# A fitted model's guesses for known or invented materials (not simulated directly)

monolayer InSe on Os(0001)
functional: ML-r2SCAN+rVV10
work per unit area to rigidly separate the interface: 2.1 J/m2

1L-SnS2 in contact with ZrSiS
functional: ML-r2SCAN+rVV10
work per unit area to rigidly separate the interface: 0.2 J/m2

monolayer WSSe (Se side down) on graphite
functional: ML-r2SCAN+rVV10
work per unit area to rigidly separate the interface: 0.3 J/m2

1L-SnO in contact with ZrTe2
functional: ML-r2SCAN+rVV10
work per unit area to rigidly separate the interface: 0.2 J/m2